Rough figures, taken from calculations and perturbed at random.

Evaluating the segregation energy (from the interior of GaAs) for Se in place of As at the interface of AlAs on GaAs(001) (0.78×10¹⁴ per cm²) with approximate r²SCAN gives -0.1 eV.
What does approximate r2SCAN+rVV10 with HSE06 band edges give for the hole barrier from the lower sheet into the upper of antimonene on TeO2 (remark: this method failed a lab check: barrier for holes)? -1.58 eV.
We consider F on O's site next to Y on Al's site in alpha-Al2O3 (R-3c), for which the approximate r²SCAN lowest energy found relative to the nearest pair (charge +1, 3.22 Å apart) is 0.50 eV.
Going by approximate r²SCAN, the top of the highest hop in which the guest moves for diffusion of Zr-site Sr via Zr vacancies in monoclinic zirconia (No. 14, q = -6) (remark: The guest and the vacancy have formal charges of one sign, so they may repel, and be kept together only by the definition) should be about 2.52 eV.
As for an interstitial H atom next to a substitutional Ga impurity at the Sn site in α-tin monoxide, the binding energy (positive if they attract) (between neutral defects) with approximate HSE06 comes out at about 1.85 eV.
Going by approximate r²SCAN, the migration barrier (in all three dimensions) for P migration by the interstitial mechanism in Y2O3 (Ia-3, bixbyite, charge -1) should be 1.11 eV.
We consider the GaAs/Ge(110) heterojunction with Se replacing an interfacial Ge atom (1.46×10¹⁴ atoms/cm²), for which the approximate HSE06 segregation energy (from the interior of Ge) is about -0.4 eV.
